Estimates for ideal, clean interfaces

surrogate r²SCAN+rVV10 gives P6/mmm YCo5(10-10) on R-3c InF3(10-14) (remark: this method failed a lab check: work of separation) an interfacial work of separation of 3.11 J m-2.